ML estimates for possibly hypothetical materials:

triclinic Ni3Y9Ge3S2N7 in P1 / ML-r2SCAN / ω_p,max 2.75 eV
La3Lu3Sc9InO24 in R-3 / ML-HSE06 / RI 2.01